Neural-network predictions for possibly hypothetical materials (not simulated directly).

TeSn<sub>3</sub> (space group I4/mmm, tetragonal) / ML-r²SCAN / single-crystal elastic constant C11: 81 GPa